A fitted model's guesses.

ML-r²SCAN predicts that neutral V_Co in hexagonal Co2ZrP in P63/mmc, no. 194 (μ_Co at the Co-rich limit) has a defect formation energy of 0.7 eV.

ML-r²SCAN gives a neutral C vacancy in Sr2C in P-3m1 (C-rich) a defect formation energy of 1.3 eV.

ML-r²SCAN predicts that neutral V_Se in monoclinic AuSnSe4 in C2/m, no. 12 (μ_Se at the Se-rich limit) has a defect formation energy of 0.4 eV.

ML-r²SCAN+rVV10 gives a neutral S vacancy in Tl3InS2 in P31m (S-rich) a defect formation energy of 2.2 eV.

ML-r²SCAN gives neutral V_Y in tetragonal BaYNi17 in I41md, no. 109 (μ_Y at the Y-rich limit) a defect formation energy of 4.7 eV.

ML-r²SCAN gives a neutral Te vacancy in Cs2Mo3Te4 in Pm-3m (Te-rich) a defect formation energy of 3.0 eV.

ML-r²SCAN gives neutral V_B in trigonal La2Pd6B in P-3m1, no. 164 (μ_B at the B-rich limit) a defect formation energy of 0.4 eV.

ML-r²SCAN gives neutral V_Cd in orthorhombic CaPr2Cd6Ge5 in C222, no. 21 (μ_Cd at the Cd-rich limit) a defect formation energy of 0.5 eV.

ML-r²SCAN gives neutral V_O in orthorhombic KNbSeO6 in Ima2, no. 46 (μ_O at the O-rich limit) a defect formation energy of 1.5 eV.

ML-r²SCAN+U predicts that neutral V_O in tetragonal ZnCo3Fe8O16 in P-4m2, no. 115 (μ_O at the O-rich limit) has a defect formation energy of 4.3 eV.

ML-r²SCAN predicts that neutral V_O in tetragonal AgLa5Al8Si2O24 in P-4m2, no. 115 (μ_O at the O-rich limit) has a defect formation energy of 5.1 eV.

ML-r²SCAN+U predicts that neutral V_O in triclinic Sr3CaBi2O9 in P-1, no. 2 (μ_O at the O-rich limit) has a defect formation energy of 1.7 eV.